compound, space group, system, method, remark, result
Cu2HgFeS4, I-42m, "neutral S vacancy, S-rich", ML-r2SCAN meta-GGA, -, ΔEf 1.51 eV
CuSb2, P-3m1, -, ML-PBEsol with spin–orbit coupling, -, electron-phonon resistivity at 300 K 12.5 μΩ·cm
a-Nd0.6Sc0.4O1.5/GaSb interface, -, -, ML-r²SCAN with hybrid band edges, a learned potential made the glass; this method failed a lab check; 4f levels left out, electron barrier from the semiconductor into the insulator 2.20 eV
CrCaO4, P2_1/c, -, ML-r2SCAN meta-GGA, -, "isotope-pure κph at T = 300 K, averaged over directions (BTE, r2SCAN) 1.48 W m-1 K-1"
Ba4Sr2PdAu2, P63/mmc, -, ML-r2SCAN meta-GGA, -, bulk modulus 17.6 GPa
Pb2Rh3La, P6/mmm, "neutral vacancy on the rhodium sublattice, at the Rh-rich extreme", ML-r2SCAN meta-GGA, -, ΔEf 0.56 eV
LuTl9Te6, I4/m, -, ML-r²SCAN+rVV10 and PBEsol, -, clamped-ion dielectric permittivity ε(∞) 20.2
amorphous Si75W13P9Mg3 oxide, -, -, ML-r2SCAN meta-GGA, a learned potential made the glass, zero-frequency dielectric constant 4.61
69.6SiO2·19.9SrO·10.5Al2O3 glass, -, -, an ML model of a learned potential, -, density 2.75 g/cm^3
SbZn7O3F13, P-1, -, ML-r²SCAN+rVV10, -, predicted Eg 2.63 eV
Ta2BaO6, P-31m, (10-11) face, ML-r2SCAN meta-GGA, -, E_vac − E_VBM 7.23 eV
36.5Ta2O5·34.6Al2O3·21.2Bi2O3·7.7HfO2 glass, -, -, ML-r²SCAN+rVV10, a learned potential made the glass, density 6.88 g/cm^3
MgF2 (110) (rutile type)/Cd (0001) interface, -, -, ML-r²SCAN+rVV10, this method failed a lab check, work of separation (WoS) 0.39 J/m^2
"In0.125Al0.625Ga0.25As/SiGe (Ge content 56.25%), coherently strained to (001)-oriented Ge", -, -, ML-HSE06 with spin–orbit coupling, this method failed a lab check, electron barrier from the first layer into the second layer -0.44 eV
AgNbO3/LaScO3 on Ba0.5Pb0.5Hf0.25Sn0.75O3(001), -, -, an ML model of a dielectric-dependent hybrid with spin–orbit coupling, this method failed a lab check, hole barrier from the first layer into the second layer 0.79 eV
Al0.79Zr0.21O0.642N0.642 glass, -, -, ML-r²SCAN+rVV10, a learned potential made the glass, E_form -2.31 eV per atom